Learned estimates of DFT results for known or invented materials (not calculations):

compound	theory	remark	conduction-band offset (film minus the substrate) [eV]
Pnma Ba3GeO(010) on Fm-3m ScN(100)	ML-r2SCAN+rVV10 with HSE06 band edges	-	0.47
Si (100) covered by monoclinic Al$_{2}$O$_{3}$ (100)	ML-r2SCAN+rVV10 with HSE06 band edges	-	1.81
ZnSe (100) covered by AlF$_{3}$ (10$\bar{1}$4)	ML-r2SCAN+rVV10 with HSE06 band edges	-	1.89
tetragonal PbTiO$_{3}$ (210) covered by SrO (100)	ML-r2SCAN+rVV10 with HSE06 band edges	-	0.98
NdOI (001) (P4/nmm) covered by WSe$_{2}$ (0001)	ML-r2SCAN+rVV10 with HSE06 band edges	4f levels left out	-1.16
P212121 BaSiO3(001) on P63/mmc MoSe2(0001)	ML-r2SCAN+rVV10 with HSE06 band edges	-	3.78
Pb$_{2}$ZrTiO$_{6}$ (110) [perovskite (100)] covered by tetragonal GeO$_{2}$ (100)	ML-r2SCAN+rVV10 with HSE06 band edges	-	-1.54
6H SiC (10$\bar{1}$0) covered by LiCl (100)	ML-r2SCAN+rVV10 with HSE06 band edges	-	2.34
P42/mnm FeF2(101) on F-43m CdSe(110)	ML-r2SCAN+rVV10 with HSE06 band edges	-	2.37
As$_{2}$SO$_{6}$ (001) covered by MgWO$_{4}$ (010)	ML-r2SCAN+rVV10 with HSE06 band edges	-	-0.95
NaBr (100) covered by HfGeTe$_{4}$ (010)	ML-r2SCAN+rVV10 with HSE06 band edges	-	-2.48
In$_{4}$Sn$_{3}$O$_{12}$ (01$\bar{1}$) covered by LiBr (100)	ML-r2SCAN+rVV10 with HSE06 band edges	-	4.43
Pm-3m TlCl(100) on Fd-3m Ge(100), fit 2	ML-r2SCAN+rVV10 with HSE06 band edges	-	-0.21
ScAlN$_{2}$ (100) [wurtzite (11-20)] covered by LaSeF (10$\bar{1}$0)	ML-r2SCAN+rVV10 with HSE06 band edges	-	-1.83
Fm-3m SrO(100) on Fm-3m Rb2PtCl6(111)	ML-r2SCAN+rVV10 with HSE06 band edges	-	3.40
AlInAs$_{2}$ (100) [zincblende (110)] covered by 4H SiC (10$\bar{1}$0)	ML-r2SCAN+rVV10 with HSE06 band edges	-	1.08
Cr$_{2}$O$_{3}$ (01$\bar{1}$2) covered by SnO (001)	ML-r2SCAN+rVV10 with HSE06 band edges	-	-2.20
Pm-3m BaZrO3(100) on R-3m RbNdS2(10-14), fit 2	ML-r2SCAN+rVV10 with HSE06 band edges	4f levels left out	0.11
P63/mmc MnTe(10-10) on P-4m2 Si3Ge(112) [diamond structure (110)]	ML-r2SCAN+rVV10 with HSE06 band edges	-	0.31
BaZnO$_{2}$ (01$\bar{1}$2) covered by cubic CdSe (110)	ML-r2SCAN+rVV10 with HSE06 band edges	-	-1.83
BaHBr (001) covered by MgGeP$_{2}$ (101)	ML-r2SCAN+rVV10 with HSE06 band edges	-	-0.59
OsP$_{2}$ (010) covered by AlInP$_{2}$ (100) [zincblende (110)]	ML-r2SCAN+rVV10 with HSE06 band edges	-	0.89
KCuO$_{2}$ (010) covered by LaN (100)	ML-r2SCAN+rVV10 with HSE06 band edges	-	-0.17
Pbcn CaB2O4(101) on Pnma YCuS2(100)	ML-r2SCAN+rVV10 with HSE06 band edges	-	1.56